amorphous Al2O3-Sc2O3 (molar ratio 82:18) by ML-r2SCAN+rVV10 (remark: a learned potential made the glass) => E-modulus 151 GPa
amorphous Ge56Sb11Se25S8 (at.%) by ML-r2SCAN+rVV10 (remark: a learned potential made the glass) => E-modulus 43.8 GPa